Surrogate-model predictions

formula	space group	system	theory	binding energy (positive if they attract) (Br_O(+1) + Sc_Hf(-1) → Br_O–Sc_Hf(0)) [eV]
monoclinic hafnium dioxide	P2₁/c	scandium–bromine defect pair (Sc_{Hf}–Br_{O})	ML-predicted HSE06	0.72